Surrogate-model predictions for materials that may not exist (not simulated directly)

Sc2CuSi4 (Fdd2) | ML-r²SCAN | resistivity × MFP along the best axis: 18.2 ×10⁻¹⁶ Ω m²
Cs3AlF6 (Pna21), F interstitial, at the chemical potential limit most favorable to the defect | ML-r2SCAN with HSE06 band edges (remark: further charges may be stable) | formation energy E_f of the defect with charge +1 for a Fermi level at the top of the valence band: 0.60 eV
CaCu2Au10 (Fmmm) | ML-r²SCAN | plasmonic quality factor −ε1/ε2 at 633 nm: 1.14
La2BeS4 (Fd-3m) | ML-r²SCAN | ∂Eg/∂p: -29 meV/GPa
Ca5W4Ti (P4/mmm) | ML-r²SCAN | single-crystal elastic constant C11: 114 GPa
Cs3H2Br3 (C2/m) | ML-r2SCAN + SOC | linear spin-splitting coefficient of the conduction band: 0.0000 eV Å
Lu(OH)2F (P21/m) | ML-r2SCAN and r2SCAN+rVV10 | electronic polarizability αe: 5.01 Å³ per formula unit
Y4ScTaIn2O13 (P1), 300 K | ML-r²SCAN | κ_lat (grain size 100 nm): 2.21 W/(m·K)